{"compound": "Ge3Ga", "space_group": "Pmc21", "method": "ML-DD-RSH-CAM with spin-orbit coupling", "estimated band gap [eV]": 0.60}
{"compound": "NbAs(001) [I41md]/CuGaO2(01-12) [R-3m] junction", "method": "ML-r2SCAN+rVV10", "remark": "this method failed a lab check", "work of separation [J/m²]": 2.67}
{"compound": "Os3Tl6Ba2I12F10", "space_group": "C2/m", "method": "ML-r2SCAN+rVV10", "mean electron mass [m_e]": 12.0}
{"compound": "Pt2Ca", "space_group": "Fd-3m", "system": "neutral missing calcium atom, at the Ca-rich extreme", "method": "ML-r2SCAN", "defect formation energy [eV]": 2.74}
{"compound": "Mo3BaO10", "space_group": "P21/c", "method": "ML-r2SCAN+U", "mean electron mass [m_e]": 2.9}
{"compound": "PuAcNa2O6", "space_group": "P21/c", "method": "ML-r2SCAN+U", "static permittivity": 16.9}
{"compound": "ScCo on an AlAs(001) substrate", "method": "ML-r2SCAN with HSE06 band edges", "remark": "this method failed a lab check", "electron barrier [eV]": 0.58}
{"compound": "UBa2Na2S5", "space_group": "P-1", "method": "ML-r2SCAN", "mean electron mass [m_e]": 8.6}
{"compound": "ErSb(100) [Fm-3m]/NbN(10-10) [P-6m2] junction", "method": "ML-r2SCAN+rVV10", "remark": "this method failed a lab check", "work of separation [J/m²]": 1.15}
{"compound": "LiGaC4N4", "space_group": "I4mm", "system": "Ga and Li on each other's sites, charge: 0", "method": "ML-r2SCAN", "energy to exchange two nearby atoms [eV]": 2.91}
{"compound": "Ta3MnLu12O28", "space_group": "C2", "method": "ML-HSE06", "estimated band gap [eV]": 1.22}
{"compound": "Pd2Si(10-10) [P-62m]/PtAs2(100) [Pa-3] junction", "method": "ML-r2SCAN+rVV10", "remark": "this method failed a lab check", "work of separation [J/m²]": 2.23}
{"compound": "Rh5Y4Fe", "space_group": "P4/mmm", "method": "ML-r2SCAN", "estimated band gap [eV]": 0.00}
{"compound": "amorphous Pr0.8Mg0.2O1.4/InAs gate stack", "method": "ML-r2SCAN with hybrid band edges", "remark": "a learned potential made the glass; this method failed a lab check; 4f levels left out", "electron barrier [eV]": 3.14}
{"compound": "RbDyO2(0001) [R-3m] covered by ZnSb2O6(100) [P42/mnm]", "method": "ML-r2SCAN+rVV10 with HSE06 band edges", "remark": "4f levels left out", "valence offset (film less substrate) [eV]": -2.40}
{"compound": "cubic perovskite SrSiO3", "system": "lithium-for-strontium substitution, under the most favorable growth conditions for the defect", "method": "ML-r2SCAN with HSE06 band edges", "remark": "further charges may be stable", "formation energy with Fermi level in mid gap [eV]": 0.41}
{"compound": "Pca21 HfO2(110) on P-3m1 BaMg2Bi2(0001)", "method": "ML-r2SCAN+rVV10 with HSE06 band edges", "valence offset (film less substrate) [eV]": -4.68}
{"compound": "Ni2Co5Fe", "space_group": "I4/mmm", "method": "ML-r2SCAN", "phonon-limited resistivity at 300 K [μΩ cm]": 3.52}
{"compound": "ZnK6Te4(11-20)", "space_group": "P63mc", "system": "from the bulk band edges", "method": "ML-r2SCAN+rVV10", "ionization energy [eV]": 3.18}
{"compound": "Sn5H5Mg2Cl2NS", "space_group": "P21/c", "method": "ML-r2SCAN+rVV10", "mean electron mass [m_e]": 0.41}
{"compound": "YNi on an O-terminated diamond(110) substrate", "method": "ML-r2SCAN with HSE06 band edges", "remark": "this method failed a lab check", "electron barrier [eV]": 3.48}
{"compound": "SrZrO3(100) [Pm-3m] covered by SnF4(001) [I4/mmm]", "method": "ML-r2SCAN+rVV10 with HSE06 band edges", "valence offset (film less substrate) [eV]": -4.64}
{"compound": "V3Si on a GaN(000-1) substrate", "method": "ML-r2SCAN with HSE06 band edges", "remark": "this method failed a lab check", "electron barrier [eV]": 0.78}
{"compound": "NbSn2 on a ZnO(10-10) substrate", "method": "ML-r2SCAN with HSE06 band edges", "remark": "this method failed a lab check", "electron barrier [eV]": -0.09}